A machine-learned model estimated all of the following values to approximate the stated functional; they are not calculations or measurements. Some random noise has been added.

The defect-pair binding energy for La2O3 (P-3m1) with In on the La sublattice sitting right next to Hf substituting for La (remark: all defects neutral), according to surrogate HSE06, is 0.77 eV.
If surrogate r2SCAN is used for one N atom in an interstitial position placed at the amorphous Y0.6B0.4O1.5-on-Si(001) interface (remark: an idealized interface; a learned potential made the glass), the resulting dopant segregation energy (positive if the dopant prefers the semiconductor interior to every interface site) is -1.1 eV.
Within the surrogate r2SCAN+rVV10 approximation, the relaxed separation work for the Os(0001)-on-VB(111) (CrB structure) interface carrying 4.8 atoms of H per square nanometre (remark: this method has passed no lab check, and failed one on pairs that react) takes the value 4.3 J/m².
For reference, the surrogate HSE06 attachment energy (one extra neutral interstitial joining a neutral cluster, positive if bound) for the defect in germanium made by adding the Li_i defect to a dopant-vacancy complex of composition N3V is about 2.3 eV.
With surrogate r2SCAN, the dopant segregation energy (positive if the dopant prefers the semiconductor interior to every interface site) for the C interstitial placed at the YGa6-on-Si(111) interface (remark: an idealized interface) is -2.60 eV.
Entry for Au at a site normally held by Ge directly beside Cl on a host lattice site in germanium: surrogate HSE06 pairing energy (isolated neutral defects minus neutral pair, positive if bound) = 1.9 eV.
At the surrogate HSE06 level, the defect binding energy (pair and separate parts all uncharged, positive means bound) for Si (Fd-3m) with Al on a host lattice site sitting right next to the Ta interstitial is 1.5 eV.
When one Zn atom in place of a host Si atom at the buried interface of PdH-covered Si(111) (remark: an idealized interface) is treated with surrogate r2SCAN, the segregation energy (minimum dopant energy over interface sites minus its energy within the semiconductor) is -2.5 eV.
The surrogate r2SCAN+rVV10 data give the relaxed work of separation for the CuAu(101)/TaC(001) (rock salt structure) stack with P at an areal density of 3.8 nm^-2 between the layers (remark: this method has passed no lab check, and failed one on pairs that react) as about 1.68 J/m2.
The surrogate r2SCAN result for the dopant segregation energy (best interface site relative to the semiconductor interior, negative if the interface is preferred) of W at an interstitial site sitting between the NiSi film and the Ge(001) surface (remark: an idealized interface) is about -4.1 eV.
In the case of the Cu_i defect located at the Si(001)/Hf5Ge3 boundary (remark: an idealized interface), the interface segregation energy (lowest-energy interface site minus semiconductor bulk site) from surrogate r2SCAN is -1.5 eV.
Entry for an interface holding 3.3 F atoms per square nanometre between Os(0001) and B-ended ScB2(0001) (aluminium diboride structure) (remark: not checked against measurements): surrogate r2SCAN interfacial work of separation = about 3.7 J/m2.
